Output of a DFT surrogate for possibly hypothetical materials.

* glassy La$_{0.62}$Zr$_{0.32}$Nb$_{0.06}$O$_{1.72}$: ML-r²SCAN (remark: a learned potential made the glass) static dielectric constant 25.3